Values estimated by a neural network for materials that may not exist (not simulated directly):

When CaHfAlGaO6 (P4/mmm) is calculated with ML-r2SCAN, the static k value is 24. When KTlTiO₃ (P2₁/m) is calculated with ML-r2SCAN and HSE06, the static k value is 18. We ran ML-r2SCAN on Rb(HF)(H₂TaO₄) (Pna2₁) and found that its static k value is 11. When Y₂Se₂S (Cmcm) is calculated with ML-HSE06+D3, the static k value is 18.